Compound  Space group  Method  Remark  Result
rock-salt LuN  -  ML-r2SCAN meta-GGA  without LO-TO splitting  highest zone-center phonon frequency 198 cm⁻¹
junction between InₓGa₁₋ₓSb (x = 0.3125) and CdSe, (001) orientation, at the in-plane lattice constant of GaAs  -  ML-HSE06 with spin–orbit coupling  this method failed a lab check  electron barrier from the first layer into the second -0.51 eV
cobalt indium boride (CoIn₂B₆)  Cm  ML-r2SCAN meta-GGA  -  estimated band gap 0.00 eV
molybdenum praseodymium oxide (MoPrO₄)  P2₁/c  ML-HSE06 hybrid DFT  4f levels left out  estimated band gap 1.58 eV